# Neural-network predictions (not first-principles results)

crystal, functional, remark, work of separation [J/m²]
Al₅C₃N (0001) [P6₃/mmc] on a barium hexafluorostannate (112̄0) [R3̄] substrate, ML-r2SCAN+rVV10, this method failed a lab check, 0.58
ZrIr₃ (111) [Pm3̄m] on a NiZnF₄ (112) [I4₁/a] substrate, ML-r2SCAN+rVV10, this method failed a lab check, 1.70
potassium tetrachloroplatinate (100) [P4/mmm] on a tellurium trioxide (0001) [R3̄c] substrate, ML-r2SCAN+rVV10, this method failed a lab check, 0.69
"pentatantalum trisilicide (211) [I4/mcm] on a cadmium telluride (111)B [F4̄3m] substrate, lattice match 2", ML-r2SCAN+rVV10, this method failed a lab check, 2.02
Pbam Ca2SnO4(101) on P3121 Te(10-10), ML-r2SCAN+rVV10, this method failed a lab check, 0.55
beryllium selenide (110) [F4̄3m] on a silver aluminum selenide (101) [I4̄2d] substrate, ML-r2SCAN+rVV10, this method failed a lab check, 0.37
strontium nitride bromide (101̄4) [R3̄m] on a magnesium chloride (0001) [P3̄m1] substrate, ML-r2SCAN+rVV10, this method failed a lab check, 0.23
dysprosium oxide (110) [Ia3̄] on an indium phosphide (100) [F4̄3m] substrate, ML-r2SCAN+rVV10, this method failed a lab check, 1.07